Estimated by a model fitted to DFT

Within estimated r²SCAN+rVV10, GdGaO3(001) [Pnma] on top of Sr3V2O8(01-12) [R-3m] is found to have an interfacial work of separation of 1.76 J/m2.
CeO2(110) [Fm-3m] on top of TlBiS2(10-14) [R-3m] was studied in estimated r²SCAN+rVV10, where its interfacial work of separation equals 0.69 J/m2.
CuAl2(110) [I4/mcm] on top of CoGe(110) [C2/m] was studied in estimated r²SCAN+rVV10, where its interfacial work of separation equals 3.26 J/m2.
Fm-3m VN(100) on Pnma ThSe2(100) was studied in estimated r²SCAN+rVV10 (remark: this method failed a lab check: work of separation), where its interfacial work of separation equals 0.67 J/m2.
ErSb(100) [Fm-3m] on top of RbGeI3(100) [Pm-3m] was studied in estimated r²SCAN+rVV10 (remark: this method failed a lab check: work of separation), where its interfacial work of separation equals 0.51 J/m2.
Within estimated r²SCAN+rVV10, Fe(100) [Im-3m] on top of Sb2S3(100) [Pnma] (remark: this method failed a lab check: work of separation) is found to have an interfacial work of separation of 1.99 J/m2.
Y(0001) on LaAlO3(11−20) (rhombohedral perovskite structure) was studied in estimated r²SCAN+rVV10 (remark: this method failed a lab check: a work of adhesion's change between two substrates), where its interfacial work of separation equals 2.33 J/m2.
CoGe2(110) [Cmce] on top of Ca2Pt3O8(0001) [R-3m] was studied in estimated r²SCAN+rVV10 (remark: this method failed a lab check: work of separation), where its interfacial work of separation equals 1.36 J/m2.